Machine-learning estimates for possibly hypothetical materials (not first-principles results).

ML-r2SCAN on a learned potential's paths run on Ca2YZn4Ge4 [Immm], Ge_i migration, path: the easiest finished: diffusion energy barrier = 0.4 eV
ML-DFT (r2SCAN) run on CdSe [R3m] finished: ΔEf = -0.8 eV/atom
ML-r2SCAN+rVV10 with HSE06 band edges run on Fd-3m ZnAl2S4(111) on Immm K2PtS2(001) finished: valence band discontinuity ΔEv (positive if higher in ZnAl2S4) = -0.5 eV
ML-DFT (r2SCAN) run on Ca5Ta4O15 [P-3m1], (10-11) surface finished: ionization potential (IP) = 6.0 eV
ML-r2SCAN+rVV10 run on ordered WSe1.5S0.5 [R3m] finished: B0 = 55 GPa
ML-r2SCAN+rVV10 run on Sr6SbSi4 [Cmcm] finished: estimated band gap Eg = 0.0 eV
ML-r2SCAN+rVV10 run on Rb3SnF7 [Cc] finished: estimated band gap Eg = 5.6 eV
ML-DFT (r2SCAN) run on TiVGaC [P-3m1], (0001) surface finished: surface energy = 2.4 J m-2